Estimates for ideal, clean interfaces

* orthorhombic Pd7Se4(010)/ζ-Fe2N-type W2C(010): ML-estimated r²SCAN+rVV10 W_sep 3.65 J/m2
* R32 Ni3Se2(01-12) on Pm-3m Ca3BiN(110): ML-estimated r²SCAN+rVV10 (remark: this method failed a lab check: work of separation) W_sep 0.88 J/m2